glassy Al<sub>0.49</sub>Si<sub>0.37</sub>Y<sub>0.08</sub>Ta<sub>0.06</sub>O<sub>1.75</sub> by ML-DFT-HSE06 (remark: a learned potential made the glass) -> predicted E<sub>gap</sub> (incl. tail states) 5.46 eV
glassy silicon scandium oxynitride (Si<sub>0.83</sub>Sc<sub>0.17</sub>O<sub>1.254</sub>N<sub>0.441</sub>) by ML-DFT-r2SCAN (remark: a learned potential made the glass) -> predicted E<sub>gap</sub> (incl. tail states) 3.31 eV
glassy silicon yttrium aluminum oxynitride (Si<sub>0.61</sub>Y<sub>0.24</sub>Al<sub>0.15</sub>O<sub>1.268</sub>N<sub>0.358</sub>) by ML-DFT-HSE06 (remark: a learned potential made the glass) -> predicted E<sub>gap</sub> (incl. tail states) 4.71 eV
amorphous Ge67Mg33 oxynitride with 7% N by ML-DFT-HSE06 (remark: a learned potential made the glass) -> predicted E<sub>gap</sub> (incl. tail states) 4.07 eV